# Neural-network predictions for real and hypothetical materials

Q: What does ML-r2SCAN give for Zr3Ir2PdZnIn2 (Amm2)?
A: The magnetic moment is 0.000 μB per atom.

Task: estimate the ML-r2SCAN result for BMn (C2/m, #12).
Answer: magnetic moment 0.436 μB per atom

Task: estimate the ML-r2SCAN result for Cd2GaSbSe6 (R3, #146).
Answer: magnetic moment 0.000 μB per atom

Task: estimate the ML-r2SCAN result for ScFeTh2N5 (I4/mcm, #140).
Answer: magnetic moment 0.001 μB per atom